Predictions of a model fitted to DFT for known or invented materials (not simulated directly):

Within ML-HSE06, on the structure from r2SCAN+U, TiGa₂O₆ [Pmn2₁, no. 31] is found to have an electronic permittivity of 4.2.
Within ML-HSE06+SOC, the interface of AlₓGa₁₋ₓAs (x = 0.625) with MgS, pseudomorphic on GaAs(110) (remark: this method failed a lab check) is found to have an electron barrier from the first layer into the second of 0.1 eV.
Within ML-r2SCAN+U, BaU₂O₆ [Pbcn, no. 60] (remark: without LO-TO splitting) is found to have a highest zone-center phonon frequency of 750 cm⁻¹.
the (110) Cd₃Cr₄O₉ surface [C2/c, no. 15] was studied in ML-r²SCAN, where its ionization potential equals 4.5 eV.